Crystal, Method, Remark, Volumetric mass density [g/cc]
glassy Bi0.67La0.33O1.5, ML-r2SCAN+rVV10, a learned potential made the glass, 7.5
glassy Al0.77Bi0.23O1.5, ML-r2SCAN+rVV10, a learned potential made the glass, 4.9
glassy Al0.38Hf0.37Zr0.25O1.81, ML-r2SCAN+rVV10, a learned potential made the glass, 6.4
"glassy ZrHfOxNy (Zr:Hf = 94:6, O:N = 79:21)", ML-r2SCAN+rVV10, a learned potential made the glass, 5.8
a-Ca71Cu14Ti15, ML-r2SCAN, a learned potential made the glass, 2.2
"glassy HfSiOxNy (Hf:Si = 93:7, O:N = 91:9)", ML-r2SCAN+rVV10, a learned potential made the glass, 9.2
"glassy SiCaBOxNy (Si:Ca:B = 43:31:26, O:N = 81:19)", ML-r2SCAN+rVV10, a learned potential made the glass, 2.6
glassy As31Ge28Se41, ML-r2SCAN+rVV10, a learned potential made the glass, 4.6